Estimates, from a fitted model

For each compound: ML-estimated κ_L [W m⁻¹ K⁻¹]; ML-estimated Debye temperature θ_D [K]
Li2.85Sc0.15As: 2.11, 455
SnY2P: 4.91, 323
Ga2Ba3Sb4: 0.80, 193
AgZnBS3: 1.48, 298
Ba0.92Fe4As11.438P0.602: 4.12, 405
EuScTeI3: 1.05, 141
Fe3Si0.19P0.81: 3.86, 419
InCdAgSe3: 0.83, 168
VAgSe3 [P63/mmc]: 1.12, 204
Al2Mn5Sb6: 2.89, 258
InGeS3: 3.00, 225
YbTbS: 5.8, 233
LuNi0.77Rh0.23Sb: 4.14, 295
Nb0.2Mo0.6CoSb: 3.66, 327
YbCa2Si2: 3.35, 312
LaAu0.991As1.62Sb0.38: 1.88, 233
La0.89Os0.8Fe3.2Sb12.02: 1.45, 300
TiTeS: 3.72, 234
Ba0.92Cd0.75Fe3.25Sb12.04: 1.40, 269
Ta0.81CoSb0.3As0.7 [F-43m]: 3.72, 336
Sr3InAs3: 1.32, 239
Ag9Ba3Sb5: 0.69, 177
Ta0.81CoC0.02Sb0.98: 2.84, 327
FeTb2Se [Im-3]: 3.85, 240